Estimated by a model fitted to DFT

ML-predicted HSE06 predicts that Te on O's site next to W on Hf's site in ferroelectric orthorhombic HfO2 has a binding energy of the complex formed via Te_O(0) + W_Hf(-3) → Te_O–W_Hf(-3) of 1.53 eV. estimated r2SCAN predicts that O_Si–V_Si pair [0] in SiC (3C) has a diffusion barrier of 6.72 eV.